Machine-learning estimates for real and hypothetical materials (not simulated directly).

La6AlCu (Pm-3), (211) surface
functional: ML-DFT (PBEsol)
surface energy γ: 0.89 J/m²

Cs<sub>4</sub>SiP<sub>2</sub>Se<sub>10</sub>(1 5 0) slab (Immm)
functional: ML-r²SCAN+rVV10
surface energy γ: 0.23 J/m²

Ti<sub>6</sub>Be<sub>3</sub>Si<sub>2</sub>Rh<sub>4</sub>(11-20) slab (P6/mmm)
functional: ML-DFT (r2SCAN)
surface energy γ: 2.25 J/m²

ErV3O9 (C2/c), (10-1) surface
functional: ML-DFT (r2SCAN)
surface energy γ: 0.55 J/m²

Mg<sub>2</sub>RhAu(3 1 1) slab (Fm-3m)
functional: ML-DFT (PBEsol)
surface energy γ: 1.39 J/m²

Mg8Mn3W5N16 (P-6m2), (10-11) surface
functional: ML-DFT (r2SCAN)
surface energy γ: 2.33 J/m²

Ca<sub>3</sub>GeN<sub>3</sub>(01-12) slab (R-3)
functional: ML-DFT (r2SCAN)
surface energy γ: 0.97 J/m²

Si<sub>51</sub>O(11-20) slab (R3)
functional: ML-DFT (r2SCAN)
surface energy γ: 1.53 J/m²

MnZn<sub>3</sub>B<sub>8</sub>Rh<sub>6</sub>W<sub>2</sub>(2 0 1) slab (P4/mbm)
functional: ML-r²SCAN+rVV10
surface energy γ: 2.43 J/m²

BaAgZn (P-6m2), (10-11) surface
functional: ML-DFT (r2SCAN)
surface energy γ: 0.55 J/m²

Gd<sub>2</sub>TiO<sub>5</sub>(1 0 0) slab (Cmcm)
functional: ML-DFT (r2SCAN)
surface energy γ: 0.83 J/m²

CuGa<sub>2</sub>Te<sub>4</sub>(0 0 1) slab (P-42m)
functional: ML-DFT (PBEsol)
surface energy γ: 0.25 J/m²

Mn<sub>2</sub>CoSb(1 3 0) slab (Imm2)
functional: ML-DFT (r2SCAN)
surface energy γ: 0.82 J/m²

Sr<sub>4</sub>Ga<sub>3</sub>Si(0 0 1) slab (Amm2)
functional: ML-DFT (r2SCAN)
surface energy γ: 0.40 J/m²

CdCaI<sub>4</sub>(1 0 0) slab (P2/m)
functional: ML-r²SCAN+rVV10
surface energy γ: 0.14 J/m²

FeRhAl<sub>2</sub>(0 4 1) slab (Cmmm)
functional: ML-DFT (PBEsol)
surface energy γ: 2.43 J/m²